Surrogate-model predictions

Within ML-r²SCAN+rVV10, NdCd (100) [Pm-3m] deposited on ThN (100) [Fm-3m] is found to have a work of interfacial separation of 2.7 J/m². Ir<sub>3</sub>Si (001) [I4/mcm] deposited on ZnSe (110) [F-43m] was studied in ML-r²SCAN+rVV10 (remark: this method failed a lab check: work of separation), where its work of interfacial separation equals 1.8 J/m². Within ML-r²SCAN+rVV10, FeAl<sub>6</sub> (001) [Cmcm] deposited on CeO<sub>2</sub> (111) [Fm-3m] (remark: this method failed a lab check: work of separation) is found to have a work of interfacial separation of 2.3 J/m². Within ML-r²SCAN+rVV10, R-3m PdCoO2(01-12) on P4/nmm PrOCl(001) (remark: this method failed a lab check: work of separation) is found to have a work of interfacial separation of 0.5 J/m². SrMg<sub>2</sub>N<sub>2</sub> (0001) [P-3m1] deposited on ZnO (10-10) [P6<sub>3</sub>mc] was studied in ML-r²SCAN+rVV10, where its work of interfacial separation equals 1.7 J/m². PtAl (110) [P2<sub>1</sub>3] deposited on Ag<sub>2</sub>O (110) [Pn-3m] was studied in ML-r²SCAN+rVV10 (remark: this method failed a lab check: work of separation), where its work of interfacial separation equals 3.4 J/m². R-3m PtCoO2(11-20) on Cmcm ZrSi2(021) was studied in ML-r²SCAN+rVV10, where its work of interfacial separation equals 3.1 J/m². Within ML-r²SCAN+rVV10, ZrSi<sub>2</sub> (021) [Cmcm] deposited on TiGe<sub>2</sub> (010) [Fddd] is found to have a work of interfacial separation of 2.1 J/m².